* Tb₃ONSe₂ (No. 12), Mg replacing Tb: ML-HSE06 (remark: further charges may be stable; 4f levels left out) (0/1+) charge transition level above the VBM 0.35 eV
* GeSe monolayer in contact with NiSi₂ (111): ML-r2SCAN+rVV10 work per unit area to rigidly separate the interface 1.09 J/m2